Machine-learning estimates, not calculations

P63/mmc Zn(0001) on P-4m2 AlInP2(100) [zincblende (110)] by ML-estimated r2SCAN+rVV10 (remark: this method failed a lab check: work of separation) -> interfacial work of separation 0.8 J m⁻²
Fd-3m MgCu2(110) on Pm-3m Ti3InN(110) by ML-estimated r2SCAN+rVV10 -> interfacial work of separation 3.57 J m⁻²
rhombohedral NiBr2(0001) on an orthorhombic P(010) substrate by ML-estimated r2SCAN+rVV10 -> interfacial work of separation 0.26 J m⁻²
hexagonal NbSe2(0001) on a cubic PbTe(100) substrate by ML-estimated r2SCAN+rVV10 (remark: this method failed a lab check: work of separation) -> interfacial work of separation 0.47 J m⁻²
orthorhombic AlGaN2(110) [wurtzite (10-10)] on a rhombohedral RbHoSe2(10-11) substrate by ML-estimated r2SCAN+rVV10 -> interfacial work of separation 0.72 J m⁻²
Immm Nb3B4(001) on Im-3m Mo(111) by ML-estimated r2SCAN+rVV10 -> interfacial work of separation 4.59 J m⁻²
cubic Al(111) on a tetragonal BaHI(001) substrate by ML-estimated r2SCAN+rVV10 (remark: this method failed a lab check: work of separation) -> interfacial work of separation 0.27 J m⁻²
hexagonal Cr2AlC(0001) on a cubic NiSi2(111) substrate by ML-estimated r2SCAN+rVV10 -> interfacial work of separation 4.17 J m⁻²
orthorhombic Pd3S(001) on a cubic TbHg(100) substrate by ML-estimated r2SCAN+rVV10 -> interfacial work of separation 4.01 J m⁻²
cubic Cs(110) on an orthorhombic Co2Si(001) substrate by ML-estimated r2SCAN+rVV10 -> interfacial work of separation 1.08 J m⁻²
trigonal Ta2C(0001) on a cubic Fe4N(111) substrate by ML-estimated r2SCAN+rVV10 -> interfacial work of separation 5.33 J m⁻²
I4/mmm VNi3(101) on Fm-3m Co2MnSi(111) by ML-estimated r2SCAN+rVV10 -> interfacial work of separation 5.25 J m⁻²
Pm-3m MgAg(100) on P63/mmc WS2(0001) by ML-estimated r2SCAN+rVV10 (remark: this method failed a lab check: work of separation) -> interfacial work of separation 0.88 J m⁻²
hexagonal AuSn(10-10) on a cubic BP(110) substrate by ML-estimated r2SCAN+rVV10 (remark: this method failed a lab check: work of separation) -> interfacial work of separation 1.23 J m⁻²
trigonal Sc2C(01-11) on a cubic Ag(100) substrate by ML-estimated r2SCAN+rVV10 -> interfacial work of separation 1.86 J m⁻²
Ta2O5(100)/Ce(001) interface by ML-estimated r2SCAN+rVV10 (remark: this method failed a lab check: a work of adhesion's change between two substrates) -> interfacial work of separation 1.86 J m⁻²
hexagonal AlTi4N3(0001) on a cubic NbRh3(111) substrate by ML-estimated r2SCAN+rVV10 -> interfacial work of separation 5.44 J m⁻²
tetragonal ZnF2(101) on a rhombohedral ScCl3(0001) substrate by ML-estimated r2SCAN+rVV10 -> interfacial work of separation 0.21 J m⁻²
orthorhombic NbB(010) on a tetragonal TiAl3(112) substrate by ML-estimated r2SCAN+rVV10 -> interfacial work of separation 3.87 J m⁻²
tetragonal TiAl(110) on a cubic Pd(111) substrate by ML-estimated r2SCAN+rVV10 -> interfacial work of separation 4.72 J m⁻²
rhombohedral Zr3O(0001) on a hexagonal Pd2Ge(11-21) substrate by ML-estimated r2SCAN+rVV10 -> interfacial work of separation 3.83 J m⁻²
Si2N2O(010)/Na(110) interface by ML-estimated r2SCAN+rVV10 (remark: this method failed its lab check) -> interfacial work of separation 1.41 J m⁻²
orthorhombic Cu2SnTe3(121) on a cubic Pd(100) substrate by ML-estimated r2SCAN+rVV10 -> interfacial work of separation 2.67 J m⁻²
tetragonal MnIr(101) on a rhombohedral Y2C(0001) substrate by ML-estimated r2SCAN+rVV10 -> interfacial work of separation 3.13 J m⁻²